1. potassium tungsten sulfide K3WS4 (I222, No. 23): ML-r2SCAN+rVV10 mean lattice thermal conductivity with one isotope of each element at 300 K by the Boltzmann equation in r2SCAN 0.6 W/(m K)
2. lithium magnesium bromide LiMgBr3 (P-31m, No. 162): ML-r2SCAN+rVV10 mean electron mass 0.3 electron masses
3. film of Al0.6Sn0.4O1.24N0.31 on GaN: ML-r2SCAN with hybrid band edges (remark: a learned potential made the glass; this method failed a lab check) electron barrier 0.0 eV
4. C23H38N2O (I-42m, No. 121): ML-PBEsol energy of formation -0.1 eV per atom
5. Sr3Sc6Te4O8 (Pnma): ML-r2SCAN static permittivity 19
6. barium niobium oxide BaNb2O4 (Pbcm, No. 57), oxygen monovacancy: ML-HSE06 (remark: further charges may be stable) transition level above valence band (0/-1) 1.2 eV
7. Ba2ZrTiSi2O10 (Pna21, No. 33): ML-HSE06 estimated band gap 5.2 eV
8. ThPt2 intermetallic (P6/mmm, No. 191), (11-22) surface: ML-r2SCAN work function 3.6 eV
9. cobalt beryllium silicide CoBeSi (Cmcm, No. 63), (131) surface: ML-r2SCAN+rVV10 work function 4.9 eV
10. Ni3Ir2Pt2 intermetallic (R-3m, No. 166): ML-PBEsol energy of formation 0.0 eV per atom
11. barium potassium oxide BaK2O2 (I41/amd, No. 141), (110) surface, from the bulk band edges: ML-HSE06 ionization potential 3.1 eV
12. Ta2Cr2Ni6Ag (P4/mmm): ML-r2SCAN plasma frequency 2.6 eV
13. non-crystalline germanium-arsenic-selenium (27 at.% Ge, 24 at.% As and 49 at.% Se): ML-r2SCAN+rVV10 (remark: a learned potential made the glass) Young's modulus 21 GPa
14. bismuth manganese fluoride BiMnF6 (P21/c, No. 14), (111) surface, from the bulk band edges: ML-HSE06 ionization potential 8.6 eV
15. barium aluminum nitride Ba7Al3N2 (P2/m, No. 10), (100) surface: ML-LDA work function 2.6 eV
16. magnesium nickel oxide Mg4NiO5 (P2/m, No. 10), 300 K: ML-r2SCAN isotopically pure lattice thermal conductivity 25 W/(m K)